Surrogate-model predictions

When β-silicon nitride-type Si3N4(0001) covered by CuAu(101) is calculated with estimated r2SCAN+rVV10 (remark: this method failed its lab check), the separation work is 1.31 J/m^2. We ran estimated r2SCAN+rVV10 on trigonal CaMg2N2(10-11) covered by fcc Cu(110) (remark: this method failed a lab check: work of separation) and found that its ideal work of separation (W_sep) is 1.78 J/m^2. We ran estimated r2SCAN+rVV10 on cubic Rb2Te(110) covered by orthorhombic NiSi(001) (remark: this method failed a lab check: work of separation) and found that its ideal work of separation (W_sep) is 0.76 J/m^2. We ran estimated r2SCAN+rVV10 on AlF3(01−12) covered by Pb(001) (remark: this method failed a lab check: a work of adhesion's change between two substrates) and found that its separation work is 0.25 J/m^2. When Td-WTe2(001) covered by CsCl-type NdZn(110) is calculated with estimated r2SCAN+rVV10, the ideal work of separation (W_sep) is 1.18 J/m^2. We ran estimated r2SCAN+rVV10 on hexagonal Ru7B3(10-10) covered by tetragonal TiGa3(112) and found that its ideal work of separation (W_sep) is 3.94 J/m^2. When Fddd TiGe2(010) on R-3m B13C2(01-12) is calculated with estimated r2SCAN+rVV10, the ideal work of separation (W_sep) is 2.93 J/m^2. When cubic MgAl2O4(110) covered by orthorhombic Sr2Nb2O7(010) is calculated with estimated r2SCAN+rVV10, the ideal work of separation (W_sep) is 1.23 J/m^2.